At the ML-r²SCAN level, the cubic WTa (110) surface (Fd-3m, cubic) shows a r2SCAN-calculated oxygen adsorption energy ΔE_O of -2.5 eV. At the ML model of a learned potential level, amorphous AsSbTe (atomic ratio As:Sb:Te = 29:7:64) shows a specific mass of 5.6 g/cm^3. At the ML-r2SCAN with HSE06 band edges level, a tellurium-on-selenium antisite (Te_Se) in rhombohedral ordered ZnSe0.75Te0.25 (R3m, rhombohedral) (Δμ at the growth limit of lowest defect ΔH_f) (remark: further charges may be stable) shows a midgap formation energy of 0.0 eV. At the ML-r2SCAN+rVV10 level, triclinic Y5EuTe6S (P1, triclinic) shows a shear modulus G of 31 GPa. According to ML-r²SCAN, monoclinic Ir2Sr5S2 (C2/m, monoclinic) (temperature: 300) has a lattice contribution to the thermal conductivity at 300 K (directional average, single isotope per element, r2SCAN + BTE) of 1.9 W/m·K. At the ML-r2SCAN+rVV10 level, amorphous Si18.2Al13.9Ti3.6O64.3 (remark: a learned potential made the glass) shows an energy of formation from the elements of -3.1 eV/atom. At the ML-r²SCAN level, the tetragonal Ru2TbP2 (001) surface (I4/mmm, tetragonal) shows a NH3 adsorption energy (r2SCAN) of -1.0 eV. At the ML-r²SCAN level, monoclinic CdAg2SiSeS3 (Pc, monoclinic) shows an ε_∞ (r2SCAN) of 6.0. At the ML-r²SCAN level, the CaSi/Ga2AsP (001) metal-semiconductor junction shows a γ_int of -0.4 J/m². At the ML-r²SCAN level, amorphous Si20Y14.2Mg2.2O63.6 (remark: a learned potential made the glass) shows a predicted electronic band gap taking tail states into account of 4.7 eV. According to ML-r²SCAN, tetragonal ordered CdSe0.5Te0.5 (I-42d, tetragonal) (temperature: 300) has a lattice contribution to the thermal conductivity at 300 K (directional average, single isotope per element, r2SCAN + BTE) of 4 W/m·K. At the ML-r²SCAN level, Ba2(OH)2ClBr (P3m1) shows an average electron effective mass of 0.4 m_0. According to ML-r²SCAN, Al and Ga on each other's sites in Li3Ga2AlSe6 (I-4) (charge: 0) has a swap energy ΔE_swap for two nearby atoms of 0.0 eV. At the ML-r2SCAN+rVV10 with HSE06 band edges level, the antimony self-interstitial (Sb_i) in triclinic CsSbH2Cl8 (P-1, triclinic) (remark: further charges may be stable) shows a (+1/0) CTL above the VBM of 2.1 eV. According to ML-r²SCAN, tetragonal BiCu2YO4 (P4/mmm, tetragonal) has a bulk modulus B_0 of 112 GPa. According to ML-r2SCAN+rVV10, AcH2 (111)/InSe (0001) [P6_3/mmc] (remark: this method failed a lab check) has a work of separation W_sep of 1.1 J/m². At the ML-r²SCAN level, the cubic SnCu4LaGe (110) surface (F-43m, cubic) shows an electron work function of 3.6 eV. At the ML-r²SCAN level, triclinic SnZr7O16 (P1, triclinic) shows a hole effective mass m_p* of 4 m_0. At the ML-r²SCAN level, the (012) surface of K3AuH4 (Pmmn) shows a surface energy per unit area of 0.2 J/m². According to ML-r2SCAN+U, monoclinic CoTlPO4 (P2_1, monoclinic) has a formation energy per atom of -1.9 eV/atom. According to ML-r²SCAN, crystalline WHf on amorphous ZrO2, with 4.5 O/nm² at the interface (remark: a learned potential made the glass; this method failed a lab check) has an effective metal work function of 3.7 eV. According to ML-HSE06 + spin-orbit coupling, Si0.875Sn0.125/Zn0.875Cd0.125Se on MgS(110) (remark: this method failed a lab check) has a VBO (first layer relative to the second layer) of 1.1 eV. According to ML-r²SCAN, a neutral carbon vacancy defect (Vac_C) in hexagonal RePt2C3 (P-62m, hexagonal) (under carbon-rich conditions) has an energy of formation of 0.3 eV. At the ML-r2SCAN+rVV10 with HSE06 band edges level, the interface between Nb (110) and Y2Si2O7 (110) (thortveitite type) shows an n-SBH of 1.8 eV.